Approximate values from a learned model for known or invented materials

ML-r2SCAN+rVV10 predicts that thallium bismuth chromium sulfide (Tl$_{3}$Bi$_{2}$CrS$_{6}$) (space group P2$_{1}$/m) has a predicted VBM–CBM gap of 0.81 eV.
ML-DD-RSH-CAM with spin-orbit coupling predicts that magnesium calcium oxide (MgCa$_{3}$O$_{4}$) (space group Cm) has a predicted VBM–CBM gap of 6.65 eV.
ML-HSE06 predicts that BaTiSi$_{2}$O$_{7}$ (space group P4/mbm) has a predicted VBM–CBM gap of 5.29 eV.
ML-r2SCAN+rVV10 gives monolayer GaSe on TiN(100) a work of adhesion W$_{adh}$ for rigid separation of 0.59 J m-2.